LaPd5 on InP(001) was studied in ML-r²SCAN with HSE06 band edges (remark: this method failed a lab check), where its n-type SBH equals 0.29 eV.

Within ML-r²SCAN with HSE06 band edges, Ru₂B₃/Si(100) (remark: this method failed a lab check) is found to have an n-type SBH of 0.52 eV.

NbCrN/β-Ga₂O₃(2̄01) was studied in ML-r²SCAN with HSE06 band edges (remark: this method failed a lab check), where its n-type SBH equals -0.08 eV.

Within ML-r²SCAN with HSE06 band edges, Ti₂In₅/Si(111) (remark: this method failed a lab check) is found to have an n-type SBH of 0.45 eV.

HfSi on AlGaN2(000-1) was studied in ML-r²SCAN with HSE06 band edges (remark: this method failed a lab check), where its n-type SBH equals 1.51 eV.

ScPd₃/GaN(0001) was studied in ML-r²SCAN with HSE06 band edges (remark: this method failed a lab check), where its n-type SBH equals 1.40 eV.

TaB/Si(100), with B segregated at the interface was studied in ML-r²SCAN with HSE06 band edges (remark: this method failed a lab check), where its n-type SBH equals 0.49 eV.

Within ML-r²SCAN with HSE06 band edges, CrB on β-Ga2O3(100) (remark: this method failed a lab check) is found to have an n-type SBH of 0.15 eV.

Within ML-r²SCAN with HSE06 band edges, PtGa₂/AlGaSb₂(001) (remark: this method failed a lab check) is found to have an n-type SBH of 0.52 eV.

HfRh/Si(100), with Sc segregated at the interface was studied in ML-r²SCAN with HSE06 band edges (remark: this method failed a lab check), where its n-type SBH equals 0.41 eV.

Within ML-r²SCAN with HSE06 band edges, Yb on AlN(000-1) (remark: this method failed a lab check) is found to have an n-type SBH of 2.15 eV.

Within ML-r²SCAN with HSE06 band edges, MoNi4 on InAs(001) (remark: this method failed a lab check) is found to have an n-type SBH of -0.33 eV.

Within ML-r²SCAN with HSE06 band edges, TiSi/AlN(0001) (remark: this method failed a lab check) is found to have an n-type SBH of 2.52 eV.

Within ML-r²SCAN with HSE06 band edges, PdPb₂/Si(111) (remark: this method failed a lab check) is found to have an n-type SBH of 0.68 eV.

Fe₃Ge/GaN(0001̄) was studied in ML-r²SCAN with HSE06 band edges (remark: this method failed a lab check), where its n-type SBH equals 0.99 eV.

Within ML-r²SCAN with HSE06 band edges, GdSi₂/3C-SiC(100) (remark: this method failed a lab check; 4f levels left out) is found to have an n-type SBH of 0.43 eV.